Machine-learning estimates, not calculations

formula  theory  remark  ideal work of separation (W$_{sep}$) [J m⁻²]
Pmmn TaNi3(001) on P63/mmc Zr(10-10)  ML-predicted r2SCAN+rVV10  -  4.5
CsCl-type HoHg(110) deposited on tetragonal Ba$_{3}$SiO$_{5}$(112)  ML-predicted r2SCAN+rVV10  this method failed a lab check: work of separation  1.3